In0.25Ga0.75As0.0625Sb0.9375/In0.75Ga0.25As on GaSb(001) was studied in ML-HSE06 + SOC (remark: this method failed a lab check), where its ΔEc (In0.75Ga0.25As relative to In0.25Ga0.75As0.0625Sb0.9375) equals -0.70 eV.
Within ML-r²SCAN+U, Cr4OsRu3O22 (space group R32) is found to have a predicted band gap of 0.64 eV.
Within ML-DFT (r2SCAN), the Mn–Si exchange defect in manganese monosilicide (space group P213) (charge: 0) is found to have a site-exchange energy for two neighboring atoms of 2.73 eV.
amorphous Si80Ti20 oxide was studied in ML-DFT (r2SCAN) (remark: a learned potential made the glass), where its per-atom formation energy equals -2.94 eV/atom.